{"compound": "Fm-3m Au(111) on Pnma GeS(100)", "method": "ML-r2SCAN+rVV10", "remark": "this method failed a lab check", "interfacial work of separation [J/m²]": 0.80}
{"compound": "NaCl (100)/cubic GeTe (111)", "method": "ML-r2SCAN+rVV10", "remark": "this method failed a lab check", "interfacial work of separation [J/m²]": 0.22}
{"compound": "InSe (0001) [P6_3/mmc]/HoTl (111)", "method": "ML-r2SCAN+rVV10", "remark": "this method failed a lab check", "interfacial work of separation [J/m²]": 1.69}
{"compound": "P63/mmc Ti(10-11) on Fm-3m K2PtCl6(100)", "method": "ML-r2SCAN+rVV10", "remark": "this method failed a lab check", "interfacial work of separation [J/m²]": 1.71}